These calculated values have been blurred a little, so none is exact

Formula & System & Functional & Remark & Result \\
\hline
monoclinic HfO2 & C_O-F_i complex & approximate HSE06 & C_O–F_i can rearrange into a lower defect; the host may rearrange around F_i(0); F_i can rearrange into a lower defect & binding energy with pair and constituents neutral 3.94 eV \\
Si-I & Sb occupying one Si site immediately neighbouring a single As atom replacing Si & approximate HSE06 & - & binding energy of the +2 complex -0.62 eV \\